Estimates, from a fitted model

# ML-estimated volume per atom [Å³]; ML-estimated Debye temperature θ_D [K]
PbPd, 20.9 168
Li2HfCu3Cl12, 22.2 196
Ga10Li2Rb2O17, 12.99 416
V7Mg6Li2TeO28, 12.02 523
BiH6C3S2NO2 [C2/c, No. 15], 12.62 215
NbCeGe3, 19.75 294
ILi6PSe5, 22.4 221
Mo2SrCs2O8, 19.63 227
Sr2Ti2PbSO10, 13.02 385
NdLi7S5, 17.47 433
LuRu4Pt12 [Im-3], 15.34 278
Na4BaSi3O9, 13.65 447
Cr3ScK3O12 [Pca21, No. 29], 16.44 311
ErB4Mo [Cmmm, No. 65], 10.43 724
FeH14Si6Cl4Ge, 15.27 238
V2ScCsH2O8, 14.37 342
Na3SeNCo3, 17.41 277
YNaSe1.95S0.05O6, 14.78 321
VBaTeO5F, 15.36 290
AuCs2Br2Cl5O9F2, 20.4 146
Pb2NiCuO6, 11.89 312
Fe2Li3SbO6, 9.65 529
Hg3Bi2(SBr4)2, 29.9 120
BI2C2AgBrF3, 23.0 124
TaSr2RbGe3O11, 15.17 378
Cu2ZnTlCl7, 24.4 168
Sm3AlNi3Te2Se7, 22.7 222
ZrK4F8 [Pnma, No. 62], 17.17 304
Mg20Rb3Ge14, 22.9 358
YRbNa2F6, 15.92 330
CaP2H4O4, 12.08 364
TeH9O3Se2F5, 11.78 226